These calculated values have been blurred a little, so none is exact

wurtzite GaN, interstitial Ga atom with one In atom in place of a host Ga atom as its nearest neighbour; approximate HSE06; neutral binding energy: 0.29 eV
HfO2 (P21/c), S on the O site paired with a O vacancy carrying total charge 0, monoclinic; approximate HSE06; migration energy (within the (1 0 0) plane): 3.13 eV
periclase (MgO), complex of a missing magnesium atom and a vacant magnesium site; approximate HSE06 (remark: v_Mg–v_Mg(-4) may not be converged); -3/-4 charge-state transition energy above the VBM: 2.54 eV